# Estimates from a network trained on simulations (not calculations)

## Ir(Ru) alloy at 500 K
ML-r²SCAN results
free energy of segregation to grain boundaries: -0.08 eV

## S in W at 450 K
ML-r²SCAN results
free energy of segregation to grain boundaries: -2.94 eV

## Ge solute in hcp Co at 800 K
ML-r²SCAN results
free energy of segregation to grain boundaries: -0.28 eV

## Ru(O) alloy at 700 K
ML-r²SCAN results
free energy of segregation to grain boundaries: -1.44 eV